Q: What does ML-r2SCAN give for Rh3Pt4Ga4Mn4Ti4Sc [P1, no. 1]?
A: The net magnetization is 0.001 μB/atom.

Q: What does ML-r2SCAN give for Y2Cu2Ag [P4/mbm]?
A: The −ε′/ε″ (633 nm) is 0.85.

Task: estimate the ML-r2SCAN+rVV10 result for Re3TlTe4Cl2 [P-1, no. 2].
Answer: formation energy per atom including spin-orbit coupling -0.43 eV per atom

Q: What does ML-r2SCAN give for CdZn2Se2 [P63/mmc]?
A: The predicted rate of change of the minimum vertical gap with the natural logarithm of volume is -2.41 eV.